compound  symmetry  method  interband ε2 (1.5 eV)
B$_2$Hf$_4$InSn  P$\bar{1}$, No. 2  ML-r²SCAN  20.3
Cu$_3$Sn$_2$Y  C2/m, No. 12  ML-r²SCAN  23.4
CoFe$_2$GaTe$_2$  P6$_3$/mmc, No. 194  ML-r²SCAN  17.1
GeRuTi$_4$  I422, No. 97  ML-r²SCAN  30.4
CoNi2P  Pnma  ML-r²SCAN  27.4
Au$_3$Cu$_4$La  P4/mmm, No. 123  ML-r²SCAN  19.8
Mo$_2$Sc$_3$Sr  P4/mmm, No. 123  ML-r²SCAN  21.8
Al$_6$Fe$_2$Ni$_3$Pd$_6$Rh$_4$  P$\bar{6}$m2, No. 187  ML-r²SCAN  29.2
AlCs$_5$F$_5$  P4/mnc, No. 128  ML-r²SCAN  0.83
Sc2Si4Ga3  P-3m1  ML-r²SCAN  33.1
AlAuY  Pnma, No. 62  ML-r²SCAN  23.0
Al$_9$IrSr  P6$_3$/mmc, No. 194  ML-r²SCAN  37.7
AuSn2Se4  Cc  ML-r2SCAN+rVV10  7.7
Cu$_3$Ge$_4$MgRu$_2$  P$\bar{4}$m2, No. 115  ML-r²SCAN  22.8
CuEu$_7$Nb$_5$Rh$_{18}$  P6$_3$/m, No. 176  ML-r²SCAN  32.5
AsMgPd  P$\bar{6}$2m, No. 189  ML-r²SCAN  9.0
P$_4$SY$_5$  I4/m, No. 87  ML-r²SCAN  0.69
In$_4$MgPd$_5$Ta$_{16}$  R$\bar{3}$m, No. 166  ML-r²SCAN  32.3
CMoNi$_2$Ru  P4/mmm, No. 123  ML-r²SCAN  38.3
LaRuSi$_3$  I4mm, No. 107  ML-r²SCAN  28.7
Ge$_2$PdPt$_3$  Pmc2$_1$, No. 26  ML-r²SCAN  29.8
Ba$_3$Co$_3$Ga  Cmcm, No. 63  ML-r²SCAN  19.9
La$_2$Mg$_3$Pd$_{12}$SmY$_6$  R$\bar{3}$, No. 148  ML-r²SCAN  15.5
BaCu$_3$  P6$_3$/mmc, No. 194  ML-r²SCAN  14.7